A fitted model's guesses (not first-principles results).

InU6Sb2Te3 (space group C2/m, no. 12); ML-r2SCAN+rVV10; estimated band gap: 0.0 eV
ZnO-B2O3-Ta2O5 glass (molar ratio 76.5:15.4:8); ML-r²SCAN (remark: a learned potential made the glass); static dielectric constant: 12
S60Si28Ga12 glass; ML-r2SCAN+D3 (remark: a learned potential made the glass); formation energy: -0.6 eV/atom
Sb(0001) bonded to CaF2(111); ML-r2SCAN+rVV10 with HSE06 band edges; electron barrier: 4.3 eV
In4P3 (space group I-43d, no. 220); ML-r2SCAN+rVV10; estimated band gap: 0.0 eV
NaW2O2Br6 (space group Pmm2); ML-r2SCAN+U; bulk modulus: 22 GPa
KNa3Li2In2Bi4 (space group Ibam), As on Li's site; ML-HSE06 (remark: further charges may be stable); transition level above valence band (+1/0): 0.3 eV
ZnRu4Nb3(201) surface (space group P4/mmm, no. 123); ML-r²SCAN; surface energy: 2.6 J/m²
Zr8Sc4N5 (space group R-3m); ML-r²SCAN; shear modulus: 66 GPa
Pd6In7Ga7 (space group R3m), (11-20) surface; ML-RPBE; adsorption energy of H by RPBE: 0.2 eV
GdNpO4 (space group R-3m); ML-r²SCAN; mean electron mass: 5 electron masses
TaPt (space group Cmcm); ML-r²SCAN; resistivity at 300 K: 21 μΩ cm
GeS2 (germanium(IV) sulfide) (space group I41/acd, no. 142), nitrogen atom occupying a sulfur lattice site; ML-DD-RSH-CAM (remark: further charges may be stable); transition level above valence band (0/-1): 1.8 eV
crystalline Ti3AlN4 on amorphous SiO2; ML-r²SCAN (remark: a learned potential made the glass); unrelaxed work of separation: 1.0 J/m²
Se86Ga9In5 glass; ML-r2SCAN with HSE06's shift (remark: a learned potential made the glass; this method failed a lab check); estimated Tauc gap: 1.3 eV
BaxCa1−xSnO3 (x = 0.5)/YxBi1−xScO3 (x = 0.5) heterostructure on a (001) KTaO3 substrate; an ML model of a dielectric-dependent hybrid with spin–orbit coupling (remark: this method failed a lab check); electron barrier from the first layer into the second: 1.8 eV
CuTmSrS3 (space group Cmcm, no. 63), bromine atom occupying a sulfur lattice site; ML-r2SCAN+rVV10 with HSE06 band edges (remark: further charges may be stable; 4f levels left out); transition level above valence band (+1/0): 2.2 eV
Al2O3-MgO-TiO2 glass (molar ratio 37:52.1:11); an ML model of a learned potential; density: 3.0 g/cm³
Cu2O(SO4) (space group Pnnm); ML-r²SCAN; mean lattice thermal conductivity with one isotope of each element at 300 K by the Boltzmann equation in r2SCAN: 1.7 W/(m K)
MgSiAs2 (magnesium silicon arsenide) (space group I-42d, no. 122), (110) surface, from the bulk band edges; ML-r²SCAN; ionization potential: 5.3 eV
Sn2Zr(111) surface (space group Fddd, no. 70); ML-r²SCAN; surface energy: 1.1 J/m²
In0.5Ga0.5P/Al0.8125Ga0.1875As on Ge(110); ML-HSE06 with spin–orbit coupling (remark: this method failed a lab check); hole barrier from the first layer into the second: 0.0 eV
Mg3Ir deposited on ZrO2, interfacial oxygen 4.5 nm⁻²; ML-r²SCAN (remark: a learned potential made the glass; this method failed a lab check); effective work function: 3.6 eV
Co8IrPt23 (space group Immm); ML-r²SCAN; plasma frequency: 4.4 eV